| Crystal | Symmetry | System | Theory | Formation energy [eV] |
|---|---|---|---|---|
| TiSb₂O₅ | #15 | neutral Sb vacancy (V(Sb)), Sb-rich | ML-DFT-r2SCAN | 4.47 |
| Nb₅Al₂C₃ | #166 | neutral Al vacancy (V(Al)), Al-rich | ML-DFT-r2SCAN | 3.06 |
| ScZr3C4 | I4/mmm | neutral C vacancy, C-rich | ML-DFT-r2SCAN | -0.01 |
| CaZn₃O₄ | #156 | neutral Ca vacancy (V(Ca)), Ca-rich | ML-DFT-r2SCAN | 8.05 |
| Ba₂BiSb | #38 | neutral Ba vacancy (V(Ba)), Ba-rich | ML-DFT-r2SCAN | 3.34 |
| Cr₃GaN₂ | #194 | neutral Ga vacancy (V(Ga)), Ga-rich | ML-DFT-r2SCAN | 1.64 |
| Ba₂CaZn₃ | #65 | neutral Zn vacancy (V(Zn)), Zn-rich | ML-DFT-r2SCAN | 0.36 |
| Zn₃Au₄Al | #139 | neutral Zn vacancy (V(Zn)), Zn-rich | ML-DFT-r2SCAN | 0.10 |
| NaZn2AlO4 | I-42m | neutral O vacancy, O-rich | ML-r2SCAN+rVV10 | 5.31 |
| YbSmAgSe₇ | #166 | neutral Yb vacancy (V(Yb)), Yb-rich | ML-DFT-r2SCAN | 5.81 |
| ZnMoO4 | I41/a | neutral Zn vacancy, Zn-rich | ML-DFT-r2SCAN | 6.87 |
| Ag₂AlSe | #63 | neutral Al vacancy (V(Al)), Al-rich | ML-DFT-PBEsol | 0.90 |
| Ag2HgSnS4 | I-42m | neutral Ag vacancy, Ag-rich | ML-r2SCAN+rVV10 | 0.74 |
| PdGeS₃ | #51 | neutral S vacancy (V(S)), S-rich | ML-r2SCAN+rVV10 | 1.82 |
| Cd₅OS₄ | #156 | neutral S vacancy (V(S)), S-rich | ML-r2SCAN+rVV10 | 2.32 |
| NiIn | #194 | neutral In vacancy (V(In)), In-rich | ML-DFT-r2SCAN | 2.76 |
| Ta2Ca | P-31m | neutral Ta vacancy, Ta-rich | ML-DFT-r2SCAN | 2.25 |
| CuAuGeSe₃ | #81 | neutral Ge vacancy (V(Ge)), Ge-rich | ML-r2SCAN+rVV10 | 1.58 |
| ScCu₄Pt | #216 | neutral Cu vacancy (V(Cu)), Cu-rich | ML-DFT-r2SCAN | 1.04 |
| MgTiIr₃O₉ | #2 | neutral O vacancy (V(O)), O-rich | ML-DFT-r2SCAN | 3.39 |
| Cu₁₆Ta₉Nb₆AlO₄₈ | #5 | neutral O vacancy (V(O)), O-rich | ML-DFT-r2SCAN | 4.44 |
| Mn₃CuN | #221 | neutral Cu vacancy (V(Cu)), Cu-rich | ML-DFT-r2SCAN | 1.57 |
| Mn2NiAl | F-43m | neutral Mn vacancy, Mn-rich | ML-DFT-r2SCAN | 0.36 |
| BaPd₂S₄ | #11 | neutral S vacancy (V(S)), S-rich | ML-r2SCAN+rVV10 | 1.12 |